Estimates, from a fitted model

# ML-estimated average atomic volume [Å³/atom]; ML-estimated thermal conductivity κ [W/(m K)]; ML-estimated maximum zone-centre phonon frequency [cm-1]; ML-estimated formation enthalpy [eV/atom]
TaNiS$_{2}$ 16.09 4.1 423 -1.0
cryolite-type Na$_{3}$GaF$_{6}$ 12.27 2.8 581 -3.1
CaC$_{4}$O$_{4}$N$_{3}$H$_{3}$ (Pca2$_{1}$) 10.64 2.2 3246 -0.9
Al$_{0.95}$Si$_{0.05}$ 16.67 100 343 -0.06
Na$_{2}$Sb$_{3}$Ga$_{2}$ 27.6 1.4 227 -0.34
ScH5ONF4 9.30 1.6 2696 -2.0
SmFe11N 12.80 10 499 -0.11
Ce$_{2}$V$_{8}$Ru$_{3}$O$_{29}$ 14.21 2.6 967 -2.4
NdCuC$_{2}$IO$_{6}$ 15.36 1.6 1652 -1.8
Ag7Ca10Cd3 27.5 58 175 -0.29
CsNbSiSe$_{5}$ 29.3 0.68 508 -0.9
Rb$_{0.75}$K$_{0.25}$MnSb 31.0 2.6 221 -0.43
KY$_{3}$Cu$_{4}$O 20.5 19 345 -0.72
P$_{8}$Se$_{3}$I$_{2}$Br$_{2}$ 28.1 1.3 512 -0.20
Nb$_{10}$W (C2/m) 17.87 37 225 -0.03
Cu$_{4}$Bi$_{2}$Te$_{2}$O$_{9}$ 14.81 1.0 680 -1.0